{"formula": "NbNiAsCl12", "sg": "R-3m, no. 166", "xc": "ML-r²SCAN+U+rVV10", "magnetic energy difference ΔE = E_other − E_FM (lowest-energy other order) [meV per magnetic atom]": -1}